We used a machine-learned model to estimate what the named method would give for every value below; these are not calculations or measurements. Some random noise has been added.

Going by ML-r2SCAN, the best-site segregation energy (interface minus semiconductor interior) for the Ga/Si(001) heterointerface hosting a substitutional Al atom (remark: an idealized interface) should be about -0.6 eV.
In the case of the Yb/Si(111) heterointerface hosting one Na atom in an interstitial position (remark: an idealized interface), the solute segregation energy (energy with the dopant at its preferred interface site less that with it in the semiconductor) from ML-r2SCAN is -1.9 eV.
For reference, the ML-r2SCAN dopant segregation energy (best interface site relative to the semiconductor interior, negative if the interface is preferred) for substitutional In on the Si site at the interface of Si(111) with an overlayer of Pt (remark: an idealized interface) is -2.27 eV.
Note that the ML-HSE06 incremental binding energy (separate cluster and interstitial minus the combined complex, all neutral) for the dopant-decorated vacancy Al3V in germanium with the O interstitial attached is 4.7 eV.
For the nearest-neighbour configuration of the Cr-on-Ge substitution and Ru substituting for Ge in SiGe, ordered as zinc blende (the real alloy is random), the neutral-pair binding energy at the ML-HSE06 level of theory is -0.2 eV.
For the first-neighbour pair formed by vanadium at an interstitial site and substitutional Sb in Ge (Fd-3m), we find the ML-HSE06 pairing energy (isolated neutral defects minus neutral pair, positive if bound) to be 0.4 eV.
The trap binding energy (last interstitial only, all species neutral, positive if trapped) obtained with ML-HSE06 for a vacancy with two Mg on neighbouring lattice sites in germanium after capturing the Hf interstitial is 1.7 eV.
The relaxed adhesion energy (work per area to split the interface, minimized over which surface keeps the impurity) for Bi(0001)/Sc-ended ScB2(0001) (aluminium diboride structure) with F at 4.5 atoms per nm² between film and substrate (remark: not checked against measurements), according to ML-r2SCAN, is 0.7 J/m2.
With ML-HSE06, the binding energy (drop in energy from two distant neutral defects to one neutral pair) for Si containing Pd on the Si sublattice and Ag occupying one Si site as nearest neighbours is 0.7 eV.
